Surrogate-model predictions

## zinc-blende BAs, complex of Cd in place of one B atom and Y in place of one B atom
ML-HSE06 results
remark: shallow levels aren't counted
ε(+1/0) − E_V: 0.19 eV

## rock-salt MgO, Nb on Mg's site next to interstitial H
estimated HSE06 results
remark: shallow levels aren't counted
ε(0/-1) referenced to the valence band edge: 5.95 eV

## wurtzite AlN, one Cl atom in an interstitial position with Se at a site normally held by N as its nearest neighbour
ML-estimated HSE06 results
remark: shallow levels aren't counted
transition level above valence band (+1/0): 2.61 eV

## bulk 2H-MoS2, Al substituting for Mo and the As-on-Mo substitution on neighbouring sites
ML-HSE06 results
remark: shallow levels aren't counted
ε(0/-1) above the valence band maximum: 0.06 eV